# Machine-learning estimates

- rhombohedral Ni2ZnAc (R-3m): ML-DFT (PBEsol) shear modulus 30.8 GPa
- tetragonal SnGaMo (I4/mmm), (112) surface: ML-r2SCAN meta-GGA surface energy 1.35 J/m2
- orthorhombic Ni3O5H4 (Pnma), (101) surface: ML-r2SCAN+U ionization potential 3.67 eV
- melt-quenched amorphous niobium barium lanthanum silicon oxide (Ba/(Nb+Ba+La+Si) = 0.31, La/(Nb+Ba+La+Si) = 0.15, Si/(Nb+Ba+La+Si) = 0.04): ML-r2SCAN+rVV10 (remark: a learned potential made the glass) formation energy -3.20 eV/atom
- Ca3MgAl7Sn (P4/mmm): ML-r2SCAN meta-GGA formation energy -0.24 eV/atom
- tetragonal CoRaCl4 (I4_1/amd): ML-r2SCAN+U+rVV10 hole mass 11.4 m_e
- monoclinic Ga2Na2SeS3 (C2), neutral vacancy on the Ga sublattice (VGa), Ga-rich conditions: ML-r2SCAN meta-GGA formation energy 4.57 eV
- bilayer Ge(OH)2: ML-r2SCAN+rVV10 (remark: this method failed a lab check) work of separation 0.476 J/m²
- bilayer SnAs2Te4: ML-r2SCAN+rVV10 (remark: this method failed a lab check) work of separation 0.342 J/m²
- NaBaAs (P-62m), Na migration by the vacancy mechanism, charge: 2, path: the easiest: ML-r2SCAN+rVV10 on a learned potential's paths migration barrier 0.79 eV
- CsRbGeBr4 (P42/m): ML-HSE06 hybrid DFT estimated band gap 3.24 eV
- Nb (110)/ML WS2 contact: ML-r2SCAN+rVV10 with HSE06 band edges (remark: this method failed a lab check) electron barrier 0.78 eV
- monoclinic La6Ge2NS (P2_1/c): ML-DFT (PBEsol) bulk modulus 62 GPa
- IrV3(PO4)6 (R3): ML-r2SCAN meta-GGA static dielectric constant 16.5
- cubic calcium indium oxide (Fd-3m), Ba dopant on an O site (BaO): ML-r2SCAN with HSE06 band edges (remark: further charges may be stable) transition level above valence band (+1/0) 3.29 eV
- trigonal Ga2CoIn3O9 (P-3m1): ML-r2SCAN+U hole mass 4.6 m_e
- Cd3NiO4 (Cmcm): ML-r2SCAN+U shear modulus 39.8 GPa
- orthorhombic AuSrSe2 (Fddd): ML-r2SCAN+rVV10 estimated band gap 0.00 eV
- K2Ba2UO2S4 (P-1), Ba and K on each other's sites, charge: 0: ML-r2SCAN meta-GGA energy to exchange two nearby atoms 0.35 eV
- melt-quenched amorphous Sn–Ga–Te (24 at.% Sn, 9 at.% Ga and 67 at.% Te): ML-r2SCAN+rVV10 (remark: a learned potential made the glass) formation energy -0.08 eV/atom
- InAs0.125P0.875/Zn0.3125Mg0.6875S0.875Te0.125 on Si0.5Ge0.5(001): ML-HSE06 + SOC (remark: this method failed a lab check) electron barrier from the first layer into the second 0.64 eV
- tetragonal GaMg12As3N4 (P4/mmm): ML-r2SCAN meta-GGA bulk modulus 90 GPa
- Ca0.5Pb0.5SnO3/SrHf0.75Ti0.25O3 heterostructure on CaZr0.5Ge0.5O3(001): an ML model of a dielectric-dependent hybrid + SOC (remark: this method failed a lab check) hole barrier from the first layer into the second 1.15 eV
- orthorhombic SrAgNaBr4 (Ibam): ML-HSE06 hybrid DFT estimated band gap 4.05 eV
- RuAl (110)/ML ZrS2 contact: ML-r2SCAN+rVV10 with HSE06 band edges (remark: this method failed a lab check) electron barrier 0.57 eV
- melt-quenched amorphous Ge–Te–Se (32 at.% Ge, 9 at.% Te and 59 at.% Se): ML-r2SCAN+rVV10 (remark: a learned potential made the glass) Young's modulus 16.2 GPa
- rock salt-structured KCl (001)/Ru (0001) interface: ML-r2SCAN+rVV10 (remark: this method failed a lab check) work of separation 0.47 J/m²
- SrMnO3 (100) with a 4H SiC (10-10) overlayer: ML-r2SCAN+rVV10 with HSE06 band edges valence offset (film less substrate) 0.55 eV
- palladium, dilute Al solute: ML-r2SCAN meta-GGA heat of solution from its element -2.68 eV
- orthorhombic Be9MgGeP8 (P2_12_12_1): ML-r2SCAN meta-GGA static dielectric constant 15.7
- tetragonal InSn2Y2 (P4/mbm), (110) surface: ML-r2SCAN meta-GGA work function 3.82 eV
- crystalline AlCr on amorphous HfO2 with 7 O/nm² between them: ML-r2SCAN meta-GGA (remark: a learned potential made the glass; this method failed a lab check) effective work function 3.75 eV